Estimates for ideal, clean interfaces

Q: What does ML-estimated r2SCAN+rVV10 give for Pt₂Si(112) deposited on Pd₇Se₄(010)?
A: The work of separation is 2.4 J m⁻².

Q: What does ML-estimated r2SCAN+rVV10 give for Sc₅Si₃(0001) deposited on Ge(111) (remark: this method failed a lab check: work of separation)?
A: The work of separation is 2.5 J m⁻².

Task: estimate the ML-estimated r2SCAN+rVV10 result for SrAl₄O₇(001) deposited on CsHgF₃(110).
Answer: work of separation 2 J m⁻²

Q: What does ML-estimated r2SCAN+rVV10 give for CuPd(110)/YTaO₄(010) (remark: this method failed a lab check: a work of adhesion's change between two substrates)?
A: The work of separation is 1 J m⁻².

Task: estimate the ML-estimated r2SCAN+rVV10 result for R-3m NaScO2(0001) on R3m MoS2(0001).
Answer: work of separation 0.4 J m⁻²

Q: What does ML-estimated r2SCAN+rVV10 give for Sr₃SiO(100) deposited on LiI(110)?
A: The work of separation is 0.6 J m⁻².

Task: estimate the ML-estimated r2SCAN+rVV10 result for Ca(100) deposited on SrO(100) (remark: this method failed a lab check: work of separation).
Answer: work of separation 0.7 J m⁻²

Q: What does ML-estimated r2SCAN+rVV10 give for CuAl₂(101) deposited on Al₅C₃N(0001) (remark: this method failed a lab check: work of separation)?
A: The work of separation is 1.2 J m⁻².

Q: What does ML-estimated r2SCAN+rVV10 give for K(110)/SrO(110) (remark: this method failed a lab check: a work of adhesion's change between two substrates)?
A: The work of separation is 0.8 J m⁻².

Q: What does ML-estimated r2SCAN+rVV10 give for Re(0001)/Zr-terminated SrZrO₃(101) (remark: this method failed a lab check: a work of adhesion's change between two substrates)?
A: The work of separation is 1.5 J m⁻².

Q: What does ML-estimated r2SCAN+rVV10 give for VTc(110) deposited on cubic C(110) (remark: this method failed a lab check: work of separation)?
A: The work of separation is 5.6 J m⁻².

Task: estimate the ML-estimated r2SCAN+rVV10 result for NbIr₃(100) deposited on Hf₂Si(211).
Answer: work of separation 5.7 J m⁻²

Task: estimate the ML-estimated r2SCAN+rVV10 result for Pd₂Si(0001) deposited on SnS₂(0001) (remark: this method failed a lab check: work of separation).
Answer: work of separation 1.1 J m⁻²

Q: What does ML-estimated r2SCAN+rVV10 give for rhombohedral LaAlO₃(011̄2) deposited on HfSe₃(001)?
A: The work of separation is 0.4 J m⁻².

Q: What does ML-estimated r2SCAN+rVV10 give for Nb₂₁S₈(100) deposited on Cs₂Se₃(110) (remark: this method failed a lab check: work of separation)?
A: The work of separation is 1.6 J m⁻².

Q: What does ML-estimated r2SCAN+rVV10 give for Pd₂B(110) deposited on W₂C(101)?
A: The work of separation is 4 J m⁻².

Q: What does ML-estimated r2SCAN+rVV10 give for Y₄C₅(010) deposited on FePd(001)?
A: The work of separation is 3.8 J m⁻².

Task: estimate the ML-estimated r2SCAN+rVV10 result for Nb₃Si(110) deposited on Au(111).
Answer: work of separation 3.9 J m⁻²

Q: What does ML-estimated r2SCAN+rVV10 give for Pt₂Si₃(0001) deposited on Mg₄Ta₂O₉(0001) (remark: this method failed a lab check: work of separation)?
A: The work of separation is 1 J m⁻².

Q: What does ML-estimated r2SCAN+rVV10 give for CuPd(110)/Pb-terminated PbTiO₃(100) (remark: this method failed a lab check: a work of adhesion's change between two substrates)?
A: The work of separation is 1.1 J m⁻².

Q: What does ML-estimated r2SCAN+rVV10 give for Ti₆O(0001) deposited on V(111)?
A: The work of separation is 4.5 J m⁻².

Task: estimate the ML-estimated r2SCAN+rVV10 result for ErMg(110) deposited on La₄Ti₃O₁₂(011̄2) (remark: this method failed a lab check: work of separation).
Answer: work of separation 1.8 J m⁻²

Task: estimate the ML-estimated r2SCAN+rVV10 result for Ba₃P₂O₈(0001) deposited on PrOI(001).
Answer: work of separation 0.2 J m⁻²

Task: estimate the ML-estimated r2SCAN+rVV10 result for Ca₂SnO₄(101) deposited on Ag₂O(110).
Answer: work of separation 1.5 J m⁻²